AsTaW2 (I-4m2, No. 119) by ML-r²SCAN => C13 159 GPa
MoGa (P-6m2) by ML-r²SCAN => reflectance at the local minimum of the reflection spectrum 44.5 %